compound & symmetry & system & method & remark & result \\
\hline
a-As$_{43}$Se$_{19}$Te$_{38}$ & - & - & ML-r2SCAN with HSE06's shift & a learned potential made the glass; this method failed a lab check & estimated optical gap E$_{opt}$ from Tauc extrapolation 0.9 eV \\
Zn$_{3}$CoSe$_{4}$ & No. 121 & Se vacancy & ML-HSE06 & further charges may be stable & (+1/0) donor level above the valence band 1.1 eV \\
Li$_{8}$Nb$_{8}$VSbO$_{29}$ & No. 146 & vacancy-mediated Li self-diffusion, ion charge: 1, path: the easiest & ML-HSE06 on a learned potential's paths & - & E$_{m}$ 1.2 eV \\
LaTiNiAs$_{2}$ & No. 119 & - & ML-r2SCAN, quasi-harmonic to first order & - & r²SCAN orientation-averaged coefficient of linear thermal expansion at 300 K 11 10⁻⁶/K \\
amorphous O68As32 oxynitride with 10% N & - & - & ML-r²SCAN & a learned potential made the glass & low-frequency dielectric constant 9 \\
(0001)-oriented BaCa$_{2}$LaCu$_{4}$ surface & No. 166 & - & ML-r²SCAN & - & work function Φ 2.4 eV \\
Mg$_{2}$HgZnSe$_{4}$ & No. 121 & Zn-site Ag & ML-r2SCAN+rVV10 with HSE06 band edges & further charges may be stable & (+1/0) donor level above the valence band 0.3 eV \\
a-Ge$_{21}$S$_{11}$Se$_{53}$Te$_{15}$ & - & - & ML-r2SCAN+D3 & a learned potential made the glass & estimated gap without tail states 1.6 eV \\
TiYAgSe$_{3}$ & No. 63 & H interstitial & an ML model of the study of a defect (r2SCAN, against HSE06's band edges) & further charges may be stable & E$_{f}$(defect) at E$_{F}$ = (E$_{V}$ + E$_{C}$)/2 for the most favorable chemical potentials 1.5 eV \\
(011)-oriented VHf$_{2}$O$_{2}$N$_{3}$ surface & No. 63 & - & ML-r²SCAN & - & valence band maximum below the vacuum level 5.7 eV \\
InSb–Al$_{0.6}$Y$_{0.4}$O$_{1.29}$N$_{0.14}$ interface & - & - & ML-r2SCAN with hybrid band edges & a learned potential made the glass; this method failed a lab check & electron barrier height 3.2 eV \\
a-Ga$_{6}$Ge$_{34}$S$_{10}$Se$_{50}$ & - & - & ML-r2SCAN+rVV10 & a learned potential made the glass & elastic modulus 24 GPa \\